Machine-learning estimates, not calculations

Within ML-predicted HSE06, the -3 state of Zn on Al moving with a neighbouring V_Al in α-Al2O3 is found to have a migration enthalpy of 2.42 eV. In at a site normally held by Zr in the first coordination shell of the Ga_Zr substitutional defect in baddeleyite (ZrO2) was studied in surrogate HSE06, where its binding energy (positive if they attract) (Ga_Zr(+1) + In_Zr(0) → Ga_Zr–In_Zr(+1)) equals 1.3 eV. The nearest-neighbour configuration of one Cr atom in an interstitial position and the Co_i defect in silicon was studied in ML-estimated HSE06, where its charge-conserving binding energy for Co_i(+1) + Cr_i(+1) → Co_i–Cr_i(+2) equals -0.09 eV. P on the O site paired with a O vacancy [+1] in In2O3 (Ia-3) (bixbyite) was studied in ML-predicted r2SCAN, where its diffusion barrier equals 2.26 eV. Li at a site normally held by Zn and Lu substituting for In side by side in crystalline InGaZnO4, with Ga and Zn ordered in rows was studied in ML-HSE06, where its binding energy (positive if they attract) (Li_Zn(-1) + Lu_In(0) → Li_Zn–Lu_In(-1)) equals 0.05 eV. Within ML-estimated HSE06, C on Si's site next to Ti on Si's site in 4H-SiC (remark: shallow levels aren't counted) is found to have a location of ε(0/-1) above the valence band edge of 2.83 eV. An interstitial H atom and Fe at a site normally held by Si side by side in α-quartz SiO2 (P3221) was studied in surrogate HSE06, where its complex binding energy, Fe_Si(-1) + H_i(+1) → Fe_Si–H_i(0) equals 1.74 eV. Vacancy-mediated As_Y (V_Y partner), q = -1 in bixbyite Y2O3 was studied in surrogate r2SCAN, where its hopping barrier for long-range diffusion equals 2.79 eV. Within ML-HSE06, the -2 state of interstitial Ge in ZnTe (F-43m) (zinc-blende) is found to have a diffusion barrier of 0.92 eV. S in place of one O atom beside Mg substituting for Hf in Hf0.5Zr0.5O2 in hafnia's polar orthorhombic form, with Hf and Zr in alternate (001) planes was studied in estimated HSE06, where its equilibrium binding energy at the host's own trapped hole's level equals 1.82 eV. Au on Si's site next to Sn on Ge's site in SiGe, ordered as zinc blende (the real alloy is random) was studied in estimated HSE06, where its binding energy (positive if they attract) (Au_Si(-1) + Sn_Ge(0) → Au_Si–Sn_Ge(-1)) equals 0.22 eV. Within ML-predicted HSE06, a single Nb atom replacing Si and the Be_i defect side by side in beta-Si3N4 is found to have a binding energy with pair and constituents neutral of 1.44 eV. Sr(Ga) diffusing via V(Ga) carrying total charge -4 in GaP (zinc-blende) was studied in ML-HSE06, where its migration energy equals 2.49 eV. Within surrogate HSE06, the B_Hf-Lu_Hf complex in polar orthorhombic HfO2 (Pca21) is found to have a binding energy (positive if they attract) (Fermi level at the conduction band's bottom) of -0.19 eV. Within ML-predicted HSE06, the C_O-V_O complex in wurtzite ZnO (remark: shallow levels aren't counted) is found to have a 0/-1 level, VBM-referenced of 2.11 eV. Within ML-estimated HSE06, Be at a site normally held by Al with Ni at a site normally held by Al as its nearest neighbour in wurtzite AlN (remark: shallow levels aren't counted) is found to have a transition level below conduction band (-1/-2) of 3.54 eV.